Estimated by a model fitted to DFT

compound	theory	remark	ideal work of separation [J m⁻²]
ZrCoBi (110)/CuGaS₂ (110) interface	ML-predicted r2SCAN+rVV10	-	1.38
ScGe (010)/Ag₃AsS₃ (112̄0) interface	ML-predicted r2SCAN+rVV10	this method failed a lab check: work of separation	1.32
P3121 BaZnO2(01-12) on Immm RbO(001)	ML-predicted r2SCAN+rVV10	-	0.36
Im-3m Mo(111) on Fm-3m Al(111)	ML-predicted r2SCAN+rVV10	-	3.96
Nb₃Sn (100)/TbMg (100) interface	ML-predicted r2SCAN+rVV10	-	2.94
ZrNi₃ (101̄0)/MoGe₂ (100) interface	ML-predicted r2SCAN+rVV10	-	3.75
YMg (110)/MgPd (110) interface	ML-predicted r2SCAN+rVV10	-	2.26
Pmmn TaNi3(010) on Pnnm CaCl2(010)	ML-predicted r2SCAN+rVV10	this method failed a lab check: work of separation	0.95